Surrogate-model predictions for known or invented materials (not first-principles results).

| compound | functional | remark | result |
|---|---|---|---|
| melt-quenched amorphous TaAlON (19.5 at.% Ta, 15.3 at.% Al, 52.2 at.% O and 13 at.% N) | ML-r2SCAN meta-GGA | a learned potential made the glass | predicted gap with tail states 2.85 eV |
| melt-quenched amorphous SiAlLaYON (21.5 at.% Si, 8.4 at.% Al, 4 at.% La, 2.6 at.% Y, 59.7 at.% O and 3.8 at.% N) | ML-r2SCAN meta-GGA | a learned potential made the glass | predicted gap with tail states 3.91 eV |
| amorphous Ge35Si43S22 | ML-r2SCAN+D3 | a learned potential made the glass | predicted gap without tail states 1.52 eV |
| melt-quenched amorphous lanthanum silicon aluminum oxide (Si/(La+Si+Al) = 0.29, Al/(La+Si+Al) = 0.24) | ML-HSE06 hybrid DFT | a learned potential made the glass | predicted gap with tail states 5.52 eV |
| melt-quenched amorphous Te-As-Si-Ga (9 at.% As, 7 at.% Si and 7 at.% Ga, balance Te) | ML-HSE06 hybrid DFT | a learned potential made the glass | predicted gap without tail states 1.31 eV |
| melt-quenched amorphous SiTaMgON (24.3 at.% Si, 6.3 at.% Ta, 4.6 at.% Mg, 56.4 at.% O and 8.4 at.% N) | ML-r2SCAN meta-GGA | a learned potential made the glass | predicted gap with tail states 3.04 eV |
| amorphous Ge55Ta45 oxide | ML-HSE06 hybrid DFT | a learned potential made the glass | predicted gap with tail states 4.84 eV |
| melt-quenched amorphous Se-Sb-Te-Si (28 at.% Sb, 28 at.% Te and 9 at.% Si, balance Se) | ML-r2SCAN+D3 | a learned potential made the glass | predicted gap without tail states 1.38 eV |
| melt-quenched amorphous Se-Ga-Ge (13 at.% Ga and 6 at.% Ge, balance Se) | ML-HSE06 hybrid DFT | a learned potential made the glass | predicted gap without tail states 1.97 eV |
| amorphous Mg48Si39Ta9La4 oxide | ML-HSE06 hybrid DFT | a learned potential made the glass | predicted gap with tail states 5.39 eV |
| melt-quenched amorphous S-As-Se (33 at.% As and 25 at.% Se, balance S) | ML-HSE06 hybrid DFT | a learned potential made the glass | predicted gap without tail states 2.49 eV |
| amorphous As88Sr12 oxide | ML-r2SCAN meta-GGA | a learned potential made the glass | predicted gap with tail states 3.11 eV |
| amorphous Al53As47 oxynitride with 11% N | ML-r2SCAN meta-GGA | a learned potential made the glass | predicted gap with tail states 3.12 eV |
| melt-quenched amorphous silicon yttrium aluminum oxide (Y/(Si+Y+Al) = 0.27, Al/(Si+Y+Al) = 0.15) | ML-r2SCAN meta-GGA | a learned potential made the glass | predicted gap with tail states 4.69 eV |
| melt-quenched amorphous S-Se-Sb (28 at.% Se and 10 at.% Sb, balance S) | ML-HSE06 hybrid DFT | a learned potential made the glass | predicted gap without tail states 2.30 eV |
| amorphous S64Mg36 oxide | ML-r2SCAN meta-GGA | a learned potential made the glass | predicted gap with tail states 4.31 eV |
| melt-quenched amorphous SiSrON (29.8 at.% Si, 7.9 at.% Sr, 51.7 at.% O and 10.6 at.% N) | ML-HSE06 hybrid DFT | a learned potential made the glass | predicted gap with tail states 4.55 eV |
| melt-quenched amorphous silicon titanium aluminum oxide (Si₀.₇₇Ti₀.₁₂Al₀.₁₁O₁.₉₄₅) | ML-HSE06 hybrid DFT | a learned potential made the glass | predicted gap with tail states 4.78 eV |
| amorphous Si52Mg48 oxynitride with 36% N | ML-r2SCAN meta-GGA | a learned potential made the glass | predicted gap with tail states 3.19 eV |
| amorphous Al46Si36Ta15Mg3 oxide | ML-r2SCAN meta-GGA | a learned potential made the glass | predicted gap with tail states 3.94 eV |
| amorphous Ta44Al38La12Si6 oxide | ML-r2SCAN meta-GGA | a learned potential made the glass | predicted gap with tail states 3.89 eV |
| non-crystalline Si–La–O (28.5 at.% Si, 5.8 at.% La and 65.7 at.% O) | ML-HSE06 hybrid DFT | a learned potential made the glass | predicted gap with tail states 5.87 eV |
| melt-quenched amorphous SiMgON (23 at.% Si, 16.7 at.% Mg, 55.5 at.% O and 4.8 at.% N) | ML-HSE06 hybrid DFT | a learned potential made the glass | predicted gap with tail states 4.75 eV |
| amorphous Ge22Te78 | ML-HSE06 hybrid DFT | a learned potential made the glass | predicted gap without tail states 1.24 eV |